# Predictions of a model fitted to DFT (not first-principles results)

Within ML-r²SCAN+rVV10 with HSE06 band edges, a Ca vacancy defect (Vac_Ca) in Ca3In2Se6 (P2/m) (remark: further charges may be stable) is found to have a transition level above valence band (0/-1) of 0.5 eV.

Within ML-r²SCAN+rVV10, a hexagonal Nb4AlC3(0001)/tetragonal Cu2ZnGeSe4(001) junction, coincidence cell 2 (remark: this method failed a lab check) is found to have a work of separation of 2.7 J/m².

Within ML-HSE06, CaCuAgS2 (Cmcm) is found to have an estimated band gap of 1.9 eV.

K6In5Sb7S (Fd-3m) was studied in ML-r²SCAN+rVV10, where its hole mass equals 0.6 m_e.